Surrogate-model predictions

a V₂AlC(0001)/Mo₃Ge(100) junction was studied in ML-predicted r2SCAN+rVV10, where its separation work equals 4.9 J m-2.
Within ML-predicted r2SCAN+rVV10, an YPt₂(100)/HoTe(100) junction is found to have a separation work of 2 J m-2.
Pm-3m PrMg(110) on Fm-3m PbS(100) was studied in ML-predicted r2SCAN+rVV10 (remark: this method failed a lab check: work of separation), where its separation work equals 1.5 J m-2.
Within ML-predicted r2SCAN+rVV10, a Hf₃AlN(010)/BaSb₂O₆(112̄0) junction (remark: this method failed a lab check: work of separation) is found to have a separation work of 4.2 J m-2.
a RuO₂(110)/YCuS₂(100) junction was studied in ML-predicted r2SCAN+rVV10 (remark: this method failed a lab check: work of separation), where its separation work equals 2 J m-2.
a ZrB₁₂(111)/PrB₆(111) junction was studied in ML-predicted r2SCAN+rVV10, where its separation work equals 3 J m-2.
Within ML-predicted r2SCAN+rVV10, a ScS(100)/NaInSe₂(101̄4) junction (remark: this method failed a lab check: work of separation) is found to have a separation work of 0.8 J m-2.
Within ML-predicted r2SCAN+rVV10, a NbIr₃(110)/TaN(101̄1) (P6̄2m) junction is found to have a separation work of 4.2 J m-2.
Ir(001) on top of AlPO₄(101̄2) was studied in ML-predicted r2SCAN+rVV10 (remark: this method failed a lab check: a work of adhesion's change between two substrates), where its ideal work of separation (W_sep) equals 0.9 J m-2.
Within ML-predicted r2SCAN+rVV10, P6222 NbSi2(0001) on P6/mmm YCu5(10-10) is found to have a separation work of 3.2 J m-2.
a LaGa₂(0001)/Li(110) junction was studied in ML-predicted r2SCAN+rVV10, where its separation work equals 1.9 J m-2.
a Si₃Ge(110) [diamond structure (100)]/GaP(100) junction was studied in ML-predicted r2SCAN+rVV10, where its separation work equals 3.5 J m-2.
a Cd(101̄0)/AuZn(110) junction was studied in ML-predicted r2SCAN+rVV10, where its separation work equals 1.7 J m-2.
a tetragonal MoO₂(100)/Nb₃Au(110) junction was studied in ML-predicted r2SCAN+rVV10, where its separation work equals 3.7 J m-2.
Within ML-predicted r2SCAN+rVV10, a Tm(101̄0)/NbIr₃(100) junction is found to have a separation work of 5 J m-2.
Within ML-predicted r2SCAN+rVV10, a LaOBr(001)/Nb₂Se₉(010) junction is found to have a separation work of 0.2 J m-2.
P63/mmc AlTi4N3(0001) on F-43m CuI(110) was studied in ML-predicted r2SCAN+rVV10 (remark: this method failed a lab check: work of separation), where its separation work equals 2 J m-2.
Within ML-predicted r2SCAN+rVV10, a MgO₂H₂(0001)/NaCl(100) junction is found to have a separation work of 0.3 J m-2.
Within ML-predicted r2SCAN+rVV10, Im-3m Fe(100) on C2/m NbSb2(20-1) is found to have a separation work of 2.8 J m-2.
Within ML-predicted r2SCAN+rVV10, a body-centered cubic W(110)/ErMg(111) junction is found to have a separation work of 3.3 J m-2.
Fm-3m KI(100) on Ama2 Sr2GeSe4(010) was studied in ML-predicted r2SCAN+rVV10, where its separation work equals 0.3 J m-2.
Within ML-predicted r2SCAN+rVV10, Sr(111) on top of NiSi(111) (remark: this method has passed no lab check, and failed one on pairs that react) is found to have an ideal work of separation (W_sep) of 2 J m-2.
a Zn(0001)/SnO₂(100) junction was studied in ML-predicted r2SCAN+rVV10 (remark: this method failed a lab check: work of separation), where its separation work equals 0.9 J m-2.
Within ML-predicted r2SCAN+rVV10, a Ta₃AlC₂(0001)/Ga₂AsP(001) [zincblende (100)] junction (remark: this method failed a lab check: work of separation) is found to have a separation work of 2.9 J m-2.
Within ML-predicted r2SCAN+rVV10, a PdAs₂(110)/YB₆(110) junction is found to have a separation work of 2 J m-2.
a WTe₂(001)/TaC(100) junction was studied in ML-predicted r2SCAN+rVV10, where its separation work equals 0.9 J m-2.
Within ML-predicted r2SCAN+rVV10, Li(110) on top of SnO₂(100) (remark: this method failed a lab check: a work of adhesion's change between two substrates) is found to have an ideal work of separation (W_sep) of 3 J m-2.
Within ML-predicted r2SCAN+rVV10, a CoSn₂(101)/YCo₅(101̄0) junction is found to have a separation work of 2.9 J m-2.
Within ML-predicted r2SCAN+rVV10, a BaBiO₃(111)/cubic ZrO₂(110) junction is found to have a separation work of 2 J m-2.
Within ML-predicted r2SCAN+rVV10, NiAl(110) on top of AlN(112̄0) (remark: this method failed its lab check) is found to have an ideal work of separation (W_sep) of 1.7 J m-2.
Within ML-predicted r2SCAN+rVV10, a body-centered cubic W(110)/La₂O₂S(011̄1) junction (remark: this method failed a lab check: work of separation) is found to have a separation work of 1.4 J m-2.
Within ML-predicted r2SCAN+rVV10, a MoP₂(010)/BeO(101̄0) junction (remark: this method failed a lab check: work of separation) is found to have a separation work of 0.3 J m-2.